Machine-learning estimates for known or invented materials:

We ran ML-hybrid DFT (HSE06) on YTbSe3 in Pnma and found that its electronic contribution to the dielectric constant is 7.68.